According to ML-r2SCAN+rVV10, monolayer α-In2Se3 (octahedral In down) on Sn(100) has an unrelaxed W_sep of 0.5 J/m².

At the ML-r2SCAN+rVV10 level, 1L α-In2Se3 (octahedral In down) on a TaSe2 electrode shows an unrelaxed W_sep of 0.2 J/m².

According to ML-r2SCAN+rVV10, 1L MoS2 on a Nb(100) electrode has an unrelaxed W_sep of 3.2 J/m².

At the ML-r2SCAN+rVV10 level, 1L MoS2 on an IrO2(110) electrode shows an unrelaxed W_sep of 0.5 J/m².

At the ML-r2SCAN+rVV10 level, 1L MoS2 on a Pd(100) electrode shows an unrelaxed W_sep of 1.7 J/m².

At the ML-r2SCAN+rVV10 level, 1L WS2 on a NbSe2 electrode shows an unrelaxed W_sep of 0.3 J/m².

At the ML-r2SCAN+rVV10 level, monolayer MoSe2 on NbSe2 shows an unrelaxed W_sep of 0.3 J/m².

At the ML-r2SCAN+rVV10 level, monolayer SnO on CuZn(110) shows an unrelaxed W_sep of 0.9 J/m².

According to ML-r2SCAN+rVV10, 1L WSe2 on a Rh(100) electrode has an unrelaxed W_sep of 1.4 J/m².

According to ML-r2SCAN+rVV10, 1L phosphorene on a CoSi2(111) electrode has an unrelaxed W_sep of 1.3 J/m².

According to ML-r2SCAN+rVV10, 1L MoS2 on a TiC(100) electrode has an unrelaxed W_sep of 0.5 J/m².

According to ML-r2SCAN+rVV10, 1L Bi2Se3 on a Zn(10-10) electrode has an unrelaxed W_sep of 0.4 J/m².

According to ML-r2SCAN+rVV10, 1L GaS on a TaC(100) electrode has an unrelaxed W_sep of 0.7 J/m².

At the ML-r2SCAN+rVV10 level, 1L BiOI on an Au(110) electrode shows an unrelaxed W_sep of 0.5 J/m².

At the ML-r2SCAN+rVV10 level, 1L ZrS3 on a TiSe2 electrode shows an unrelaxed W_sep of 0.3 J/m².

According to ML-r2SCAN+rVV10, 1L WS2 on a TiS2 electrode has an unrelaxed W_sep of 0.3 J/m².